Estimates, from a fitted model

# ML-estimated highest Γ-point phonon frequency [cm⁻¹]; ML-estimated rigidity modulus [GPa]; ML-estimated Young's modulus [GPa]; ML-estimated thermal conductivity [W/(cm K)]; ML-estimated hardness [HV]
VInNi2O6 | 796, 66, 176, 0.0439, 820
In5C3N | 848, 54, 134, 0.067, 651
Ba0.98Pd0.02O | 170, 35, 94, 0.0194, 329
Rb4Ca3AsPd2Cl15 | 376, 9, 22.4, 0.0063, 111
NaSb(GeO3)3 | 969, 40, 102, 0.0335, 567
Ca3EuRhO6 | 616, 59, 154, 0.0245, 811
ZnTeO4 | 803, 73, 191, 0.107, 758
AlHg3S2O4 | 815, 24, 63, 0.0166, 285
CaSb | 215, 23, 58, 0.0209, 220
AlAsH2O4 | 2224, 31, 78, 0.0269, 433
Mg0.8Ba1.2FeH6 | 1761, 32, 81, 0.0227, 400
Rb2PdBr4 | 241, 6.4, 16.0, 0.0095, 64
CuZr2I | 229, 31, 84, 0.085, 349
Al14Ba12O33 | 898, 40, 105, 0.0255, 608
Nb2C | 642, 110, 287, 0.376, 993
SrGaGeH | 1143, 39, 90, 0.0412, 436